{"compound": "MoPt2Si3/GaN(10-10) Schottky junction", "method": "ML-r2SCAN", "interface energy E_int [J m⁻²]": 1.16}
{"compound": "Sr2Mg2SiGe", "space_group": "C2/c", "system": "at 300 K", "method": "ML-r2SCAN", "isotope-pure lattice thermal conductivity (LTC) [W/m-K]": 2.54}